Machine-learning estimates, not calculations

When the complex formed by As on the Hf site and Si on the Hf site in polar orthorhombic HfO₂ in Pca2₁, orthorhombic is calculated with ML-estimated HSE06 hybrid DFT, the E_bind (energy released on pairing) for neutral pair from neutral constituents is 0.56 eV.

We ran ML-HSE06 hybrid DFT on the complex formed by As on the Si site and Mg on the Si site in 4H-SiC and found that its E_bind (energy released on pairing) for As(Si)⁺¹ + Mg(Si)⁻¹ -> (As(Si)-Mg(Si))⁰ is 0.55 eV.